Read every value below as a machine-learned estimate of what the stated method would give, not as a calculation or measurement. Some random noise has been added.

Applied to Ta on Ge's site next to Te on Ge's site in diamond-cubic Ge (Fd-3m), estimated HSE06 gives the binding energy of the complex (neutral defects, positive if bound) as 1.3 eV.
The estimated HSE06 value of the binding energy (> 0 is attractive) for neutral defects for a Ru–Bi defect pair (Ru_Si–Bi_Si) in diamond cubic silicon is about 1.6 eV.
Based on estimated HSE06, the binding energy (positive if they attract) (between neutral defects) for a Mn interstitial next to substitutional Cu in α-germanium is estimated at about 2.2 eV.
The estimated HSE06 functional places the capture energy (drop in energy on adding one neutral interstitial to the neutral cluster) for the S2V complex in Si after capturing one S atom in an interstitial position at 4.3 eV.
Using estimated HSE06, we find that the association energy (neutral pair from neutral constituents, > 0 is attractive) for the F_Si-Fe_Si associate in diamond cubic silicon is 2.2 eV.
Using estimated HSE06, we find that the stepwise interstitial binding energy for interstitial Cu held at a cluster of one S substituted next to a vacancy in diamond-cubic germanium (remark: all defects neutral) is 3.4 eV.
Property: pairing energy for neutral defects (> 0 is attractive); system: interstitial Mo next to interstitial S in diamond-cubic Ge (Fd-3m); estimated HSE06 value: 0.9 eV.
If estimated HSE06 is used for a single BeV defect in diamond-cubic Ge (Fd-3m) after capturing an interstitial Co atom, the resulting interstitial trapping energy (energy before capture minus energy after, neutral charge states throughout) is 3.4 eV.
Estimated pair binding energy (neutral defects, positive = bound) for the Zn–Ru complex (Zn_i–Ru_Si) in zincblende Si0.5Ge0.5 (ordered alloy) (estimated HSE06): 1.85 eV.
For the neutral-interstitial binding energy of the Co_i defect added to a vacancy with four Al on neighbouring lattice sites in Ge, estimated HSE06 yields 2.0 eV.
The estimated HSE06 binding energy for neutral defects (isolated defects minus complex) for a nearest-neighbor In_Si–Y_Ge pair in zinc-blende Si0.5Ge0.5 (atomically ordered alloy) is 0.6 eV.
The entry for an interstitial Li atom bound to a single P3V defect in Si records the estimated HSE06 interstitial detachment energy (cost of moving the added interstitial far from the cluster, all species neutral) as 2.3 eV.
What does estimated HSE06 give for the binding energy (positive if they attract) (between neutral defects) of a vacancy of Si next to Cu on Si's site in zinc-blende SiGe (F-43m, an ordered alloy)? 1.2 eV.
Based on estimated HSE06, the binding energy (positive if they attract) (between neutral defects) for H on Si's site next to Nb on Ge's site in zinc-blende SiGe (F-43m, an ordered alloy) is estimated at 2.76 eV.
With exchange and correlation described by estimated HSE06, the binding energy (positive if they attract) (between neutral defects) for the (Al_Ge + Wᵢ) complex in zinc-blende Si₀.₅Ge₀.₅ (chemically ordered alloy) is 1.41 eV.
